ML-r2SCAN meta-GGA predicts that Bi2Ga2ZrHfO10 (Pca21) has an electron band mass of 0.6 mₑ. ML-r2SCAN meta-GGA gives AlSc2Cs3Ge3O12 (R3) an electron band mass of 0.5 mₑ. ML-r2SCAN meta-GGA gives AlNaSiSe4 (I-4) an electron band mass of 0.8 mₑ. ML-r²SCAN+rVV10 predicts that BiInCsSb3 (Pnma) has an electron band mass of 0.21 mₑ. ML-r²SCAN+rVV10 predicts that Ba6TeSe2S3 (C2/m) has an electron band mass of 0.4 mₑ. ML-r²SCAN+rVV10 gives NH4AgPO4·H2O (Pmn21) an electron band mass of 0.9 mₑ. ML-r2SCAN meta-GGA gives Ag2Er2B2WO10 (P21/c) an electron band mass of 2.5 mₑ. ML-r2SCAN meta-GGA gives GaGd9PSe9N3 (F-43m) an electron band mass of 0.5 mₑ. ML-r²SCAN+U gives VNbBa2O6 (C2/m) an electron band mass of 0.9 mₑ. ML-r²SCAN+U predicts that MnSe2O5 (Cc) has an electron band mass of 3 mₑ. ML-r2SCAN meta-GGA predicts that magnesium silicon arsenide (MgSiAs2) (I-42d) has an electron band mass of 0.3 mₑ. ML-r2SCAN meta-GGA predicts that Sr2SiS8O28 (P21/c) has an electron band mass of 0.7 mₑ. ML-r2SCAN meta-GGA gives CaSiTeO6 (P312) an electron band mass of 0.6 mₑ. ML-r2SCAN meta-GGA predicts that NbSc2EuO7 (Cmcm) has an electron band mass of 17 mₑ. ML-r2SCAN meta-GGA gives Ni3ZrO5 (Cm) an electron band mass of 3 mₑ. ML-r²SCAN+rVV10 predicts that NbRb2SBr5 (I4mm) has an electron band mass of 1.4 mₑ.